Estimated by a model fitted to DFT

monoclinic HfZrO4 [Pc], Lu atom occupying a Zr lattice site paired with a Hf vacancy defect, ordered alloy | ML-predicted hybrid DFT (HSE06) (remark: shallow levels aren't counted) | (1+/0) level relative to the valence band maximum 0.73 eV